Properties predicted by machine learning for materials that may not exist (not first-principles results)

Crystal; Space group; System; Theory; Remark; Result
interface of β-Al0.5In0.25Ga1.25O3 with β-Al1.25In0.5Ga0.25O3, strained to β-Al0.25In0.5Ga1.25O3 (010); -; -; an ML model of a dielectric-dependent hybrid+SOC; this method failed a lab check; band offset CBM(β-Al1.25In0.5Ga0.25O3) − CBM(β-Al0.5In0.25Ga1.25O3) 0.23 eV
Ca3Nb2O8(20-1) surface; C2/m; -; ML-r²SCAN+U; -; VBM depth below vacuum 5.42 eV
MnZr4Se8(601) surface; C2/m; -; an ML model of the study of adsorption in HSE06 (starting from r²SCAN's structures); -; E_ads(H) from HSE06 0.34 eV
PbGeO3/Sr0.5Pb0.5TiO3 on PbZrO3(001); -; -; an ML model of a dielectric-dependent hybrid+SOC; this method failed a lab check; band offset CBM(Sr0.5Pb0.5TiO3) − CBM(PbGeO3) 1.67 eV
film of LaIr2 on Si(100), with Pt segregation; -; -; ML-r²SCAN with HSE06 band edges; this method failed a lab check; Schottky barrier to the conduction band 0.56 eV
a-HfO2 covered by crystalline Ir3Ti; -; -; ML-r²SCAN; "a learned potential made the glass; this method failed a lab check"; Φm,eff 4.58 eV
RbAl9Ti2O18; P-3m1; -; ML-r²SCAN; -; average electron effective mass 7.7 m₀
CuGaTe2(103) grown on hexagonal Si3N4(10-10); -; -; ML-r²SCAN+rVV10 with HSE06 band edges; -; band offset VBM(CuGaTe2) − VBM(Si3N4) 1.81 eV
Ho2Te5O13; P-1; -; ML-r²SCAN+rVV10; -; average electron effective mass 1.53 m₀
ZrRuO4; P21/c; one zirconium and one ruthenium atom with their lattice sites swapped, charge: 0; ML-r²SCAN; -; formation energy of a pair of neighbouring anti-site defects 0.27 eV
Hf2Al(11-24) surface; P63/mmc; -; ML-r²SCAN; -; surface formation energy 2.03 J m⁻²
CdSiP2; I-42d; As substitutional on Si (AsSi), at the defect's most favorable μ limit; ML-r²SCAN with HSE06 band edges; further charges may be stable; defect formation energy at mid-gap 1.08 eV
N2SeS2; P21/c; Cu substitutional on Se (CuSe); ML-HSE06; further charges may be stable; donor level (+/0) above Ev 0.20 eV
SiBLiOx glass (Si:B:Li = 62:32:6); -; -; ML-r²SCAN+rVV10; a learned potential made the glass; formation energy -2.83 eV/atom
Ba5Hf9Al3Zn6Pd; Cmmm; -; ML-r²SCAN; -; plasma energy 2.02 eV
CoB4; Fm-3; -; ML-r²SCAN; -; average linear thermal expansion coefficient at 300 K 6.1 ×10⁻⁶ K⁻¹
monolayer SnO on ZrSiS; -; -; ML-r²SCAN+rVV10 with HSE06 band edges; this method failed a lab check; Schottky barrier to the conduction band 2.55 eV
K4Hg2PoSe; R-3m; neutral vacancy on the Po sublattice (VPo), at the Po-rich extreme; ML-r²SCAN+rVV10; -; defect formation energy 2.93 eV
K4Au2SbP; Amm2; -; ML-r²SCAN+rVV10; -; εs 11.5
interface of SrSnO3 with BaTi0.25Hf0.75O3, strained to PbZrO3 (001); -; -; an ML model of a dielectric-dependent hybrid+SOC; this method failed a lab check; band offset CBM(BaHf0.75Ti0.25O3) − CBM(SrSnO3) 0.84 eV
amorphous Al53Si23Mg16Ti8 oxide; -; -; ML-r²SCAN; a learned potential made the glass; predicted band gap Eg including band-tail states 3.31 eV
LaGdCuTiO6; P-1; Cu vacancy (V_Cu) diffusion, ion charge: 2, path: the easiest; ML-r²SCAN on a learned potential's paths; -; activation energy for migration 1.58 eV
cubic HfO2(110) on a SnO2(100) substrate, fit 2; -; -; ML-r²SCAN+rVV10; this method failed a lab check; work of separation 1.64 J m⁻²
Hf3V2Al6; Pmmn; -; ML-r²SCAN; -; plasma energy 2.19 eV
In(101) on LaScO3(100) (orthorhombic perovskite structure); -; -; ML-r²SCAN+rVV10 with HSE06 band edges; -; Schottky barrier to the conduction band 2.09 eV
interface of Ga0.625Al0.375Sb with AlSb, strained to GaAs0.75Sb0.25 (001); -; -; ML-HSE06+SOC; this method failed a lab check; band offset CBM(AlSb) − CBM(Al0.375Ga0.625Sb) -0.16 eV
Pd2SeS; I4/mmm; -; ML-r²SCAN, quasi-harmonic to first order; -; αV/3 at 300 K (r2SCAN) 5.7 ×10⁻⁶ K⁻¹
LaTaO4(110) surface; I41/amd; from the bulk band edges; ML-r²SCAN; -; VBM depth below vacuum 7.65 eV
KLi3V3OF11; P1; migration of the Li interstitial, ion charge: 1, path: the easiest; ML-r²SCAN+U on a learned potential's paths; -; activation energy for migration 0.40 eV
Ho4GeSi3; Pmm2; -; ML-r²SCAN; -; bulk modulus B0 95 GPa
Ti3Ir3Se10; Cmcm; -; ML-r²SCAN+rVV10; without LO-TO splitting; top zone-centre optical mode 308 cm^-1
amorphous Si-Sc-O (cation ratio Si:Sc = 85:15); -; -; ML-r²SCAN; a learned potential made the glass; formation energy -3.00 eV/atom